Rough figures, taken from calculations and perturbed at random

At the approximate HSE06 hybrid DFT level, Ag on Zn's site next to Sn on Zn's site in wurtzite ZnO (P63mc) shows a pair binding energy for Ag(Zn)^0 + Sn(Zn)^+2 → (Ag(Zn)–Sn(Zn))^+2 (energy released on pairing) of 0.47 eV. At the approximate HSE06 hybrid DFT level, In on Ga's site next to Ti on Ga's site in beta-Ga2O3 (C2/m) shows a pair binding energy for EF at the CBM (energy released on pairing) of 0.09 eV. At the approximate HSE06 hybrid DFT level, a substitutional Mg impurity at the Ti site next to an O vacancy in antiferrodistortive TiSrO3 (remark: sensitive to the host's soft mode; the perfect host can distort, which the reference lacks; the host may rearrange around Mg_Ti–v_O(+2); the host may rearrange around Mg_Ti(0)) shows a pair binding energy for Mg(Ti)^0 + V(O)^+2 → (Mg(Ti)–V(O))^+2 (energy released on pairing) of -0.01 eV. According to approximate HSE06 hybrid DFT, a substitutional S impurity at the As site next to a Ga vacancy in CuAu-I ordered In0.5Ga0.5As (ordered alloy phase) (remark: v_Ga can rearrange into a lower defect) has a pair binding energy for EF at midgap (energy released on pairing) of 0.86 eV. At the approximate HSE06 hybrid DFT level, a substitutional Si impurity at the B site next to a substitutional Si impurity at the B site in c-BN shows a pair binding energy for Si(B)^-1 + Si(B)^+1 → (Si(B)–Si(B))^0 (energy released on pairing) of 2.08 eV. At the approximate HSE06 hybrid DFT level, Sc on Hf's site next to Y on Hf's site in HfZrO4 (Pc) (an ordered alloy) (remark: the host may rearrange around Sc_Hf–Y_Hf(+2); the host may rearrange around Sc_Hf(+1); the host may rearrange around Y_Hf(+1)) shows a pair binding energy for Sc(Hf)^+1 + Y(Hf)^+1 → (Sc(Hf)–Y(Hf))^+2 (energy released on pairing) of 0.53 eV. At the approximate HSE06 hybrid DFT level, a substitutional Mg impurity at the Hf site next to a substitutional S impurity at the O site in baddeleyite-type HfO2 shows a pair binding energy for neutral pair from neutral constituents (energy released on pairing) of 3.57 eV. At the approximate HSE06 hybrid DFT level, Al on In's site next to N on O's site in bixbyite In2O3 (Ia-3) (remark: the host may rearrange around Al_In–N_O(+3)) shows a pair binding energy for Al(In)^0 + N(O)^+3 → (Al(In)–N(O))^+3 (energy released on pairing) of 1.02 eV. At the approximate HSE06 hybrid DFT level, a substitutional C impurity at the N site next to an Al vacancy in wurtzite AlN (remark: C_N–v_Al(+3) can rearrange into a lower defect; C_N–v_Al(+3) may not be converged; C_N–v_Al can rearrange into a lower defect; v_Al can rearrange into a lower defect) shows a pair binding energy for C(N)^+1 + V(Al)^+1 + h⁺ → (C(N)–V(Al))^+3 (energy released on pairing) of 6.6 eV. At the approximate HSE06 hybrid DFT level, antisite Si on the C sublattice next to a F interstitial in 4H-SiC (P6_3mc) shows a pair binding energy for EF at the VBM (energy released on pairing) of 2.44 eV. At the approximate HSE06 hybrid DFT level, antisite Si on the Hf sublattice next to a substitutional Y impurity at the Hf site in zircon-type HfSiO4 shows a pair binding energy for Si(Hf)^+1 + Y(Hf)^-1 → (Si(Hf)–Y(Hf))^0 (energy released on pairing) of 0.6 eV.